These calculated values have been blurred a little, so none is exact.

The approximate DFT (r2SCAN) number for the Em (3D) of interstitial zirconium (Zr_i) diffusion in zincblende ZnS (charge state +2) is about 0.30 eV.
Based on approximate hybrid DFT (HSE06), the (−/3−) transition level above the valence band for interstitial H next to interstitial O in monoclinic HfO2 (P21/c) is estimated at 4.44 eV.
When a Σ5(210) grain boundary in Mo with its roomy atom taken out and its tight atom taken out is treated with approximate LDA (VASP, on a learned potential's structure), the segregation energy per defect is -2.18 eV.
The approximate DFT (r2SCAN) value of the (+/−) transition level above the valence band for the P_Si–V_O pair in hafnon (HfSiO4) is 4.90 eV.
